Surrogate-model predictions

{"compound": "orthorhombic strontium pyrotantalate (010) covered by hexagonal Zr₅Al₃C(101̄0)", "method": "ML-estimated r²SCAN+rVV10", "remark": "this method failed a lab check: work of separation", "work of separation [J/m²]": 1.1}
{"compound": "rhombohedral HgIn(112̄0) covered by C15 ZrW₂(110)", "method": "ML-estimated r²SCAN+rVV10", "work of separation [J/m²]": 3.22}
{"compound": "P-3m1 Ti2O(10-10) on P41212 SiO2(101)", "method": "ML-estimated r²SCAN+rVV10", "remark": "this method failed a lab check: work of separation", "work of separation [J/m²]": 3.37}
{"compound": "CuZn(110)/Si-terminated trimolybdenum silicide (110) (A15 type)", "method": "ML-estimated r²SCAN+rVV10", "remark": "this method has passed no lab check, and failed one on pairs that react", "work of separation [J/m²]": 2.7}
{"compound": "cubic YPd₃(100) covered by hexagonal carbon(0001)", "method": "ML-estimated r²SCAN+rVV10", "work of separation [J/m²]": 0.73}
{"compound": "Fd-3m LuIr2(111) on Pm-3m VIr3(100)", "method": "ML-estimated r²SCAN+rVV10", "work of separation [J/m²]": 5.49}
{"compound": "bcc niobium(110) covered by orthorhombic FeAl₃Si₂(001)", "method": "ML-estimated r²SCAN+rVV10", "work of separation [J/m²]": 3.96}
{"compound": "cubic tantalum nitride (100) covered by tetragonal Hf₃Te₂(001)", "method": "ML-estimated r²SCAN+rVV10", "work of separation [J/m²]": 0.83}